Machine-learning estimates for real and hypothetical materials.

amorphous Si₀.₈₅B₀.₁₁Zn₀.₀₄O₀.₆₀₃N₀.₈₆₈
functional: ML-r2SCAN+rVV10
remark: a learned potential made the glass
density: 2.78 g/cm3